bilayer NbNi2Se3 / ML-r²SCAN+rVV10 (remark: this method failed a lab check) / ideal work of separation: 0.350 J/m^2
silicon boron aluminum oxide glass (B/(Si+B+Al) = 0.36, Al/(Si+B+Al) = 0.25) / ML-r²SCAN (remark: a learned potential made the glass) / static dielectric constant: 4.32
HfAsS (space group Pnma), As and Hf on each other's sites, charge: 0 / ML-r²SCAN / formation energy of a pair of neighbouring anti-site defects: 4.27 eV
triclinic Bi₇BrCl₄₈Cs₂₄ (space group P1̄, #2) / ML-HSEsol / estimated band gap: 2.15 eV
Yb3Si5 on 3C-SiC(001) / ML-r²SCAN with HSE06 band edges (remark: this method failed a lab check) / n-SBH: 0.23 eV
monoclinic Ca₄Tc (111̄) (space group Cm, #8) / an ML model of the study of adsorption in HSE06 (starting from r²SCAN's structures) / CO adsorption energy (HSE06): -2.07 eV
cubic GaKPt (space group P2₁3, #198) / ML-r²SCAN / shear modulus: 11.6 GPa
Zr2Pd on Si(001), with segregated Mo / ML-r²SCAN with HSE06 band edges (remark: this method failed a lab check) / n-SBH: 0.30 eV
Ta on GaN(10-10) / ML-r²SCAN / interface energy per unit area: 0.45 J/m^2
monoclinic Mn₂Sb₁₀Ti₅Zn₃ (130) (space group Cm, #8) / an ML model of the study of adsorption in HSE06 (starting from r²SCAN+rVV10's structures) / CO adsorption energy (HSE06): -1.30 eV
tetragonal AgCuSnTe₄Zn (space group I4̄, #82), substitutional nickel impurity at the zinc site (NiZn) / ML-HSE06 (remark: further charges may be stable) / trap level Et − Ev (+/0): 0.01 eV
silicon yttrium aluminum oxide glass (Si₀.₈Y₀.₁₃Al₀.₀₇O₁.₉) / ML-r²SCAN (remark: a learned potential made the glass) / static dielectric constant: 5.36
cubic LaTe(100) grown on monoclinic Pd₅B₂(111̄) / ML-r²SCAN+rVV10 (remark: this method failed a lab check) / work of separation W_sep: 2.17 J/m^2
two-layer CrPSe₃ slab / ML-r²SCAN+rVV10 (remark: this method failed a lab check) / ideal work of separation: 0.287 J/m^2
Cu16Sn8Hg8TeSe7S24 (space group Cm), S vacancy, in the growth that favours it most / ML-r²SCAN with HSE06 band edges (remark: further charges may be stable) / defect formation energy at mid-gap: 0.87 eV
tetragonal Nb₃Rb₉Se₈Sn₂Te₁₄ (space group I4/mcm, #140) / ML-r²SCAN+rVV10 (remark: without LO-TO splitting) / highest Γ-point phonon frequency: 308 cm^-1
hexagonal AsLa₄O₁₆P₃ (space group P6₃mc, #186) / ML-r²SCAN+U (remark: without LO-TO splitting) / highest Γ-point phonon frequency: 1123 cm^-1
junction between Ge₁₋ₓSnₓ (x = 0.09375) and Si₀.₆₈₇₅Ge₀.₂₁₈₇₅Sn₀.₀₉₃₇₅, coherently strained to (001)-oriented In₀.₄₃₇₅Ga₀.₅₆₂₅As / ML-HSE06 + SOC (remark: this method failed a lab check) / band offset CBM(Si₀.₆₈₇₅Ge₀.₂₁₈₇₅Sn₀.₀₉₃₇₅) − CBM(Ge₀.₉₀₆₂₅Sn₀.₀₉₃₇₅): -0.11 eV
Mg3P2 (space group Ia-3), O on P's site / ML-r²SCAN with HSE06 band edges (remark: further charges may be stable) / trap level Et − Ev (+/0): 2.00 eV
non-crystalline 90SiO2·10WO3 / ML-r²SCAN (remark: a learned potential made the glass) / static dielectric constant: 4.21
orthorhombic Rb₂PtS₂(013) grown on fcc Cu(111) / ML-r²SCAN+rVV10 (remark: this method failed a lab check) / work of separation W_sep: 1.10 J/m^2
monoclinic I₃Li₂ (space group C2/m, #12) / ML-r²SCAN+D4 (remark: without LO-TO splitting) / highest Γ-point phonon frequency: 256 cm^-1
La4O5Se (space group P-3m1), (0001) surface / ML-r²SCAN+rVV10 / VBM depth below vacuum: 4.62 eV
orthorhombic CuPt₃S₃Sn₂Ta (space group Imm2, #44) / ML-r²SCAN / ΔEf: -0.59 eV/atom